A fitted model's guesses for materials that may not exist (not simulated directly).

When amorphous SiO2/HfO2 with an oxide layer of 50% V and 50% Sr is calculated with ML-r2SCAN (remark: a learned potential made the glass; this method failed a lab check; the HfO2 is largely crystalline), the V_th shift is -0.637 V.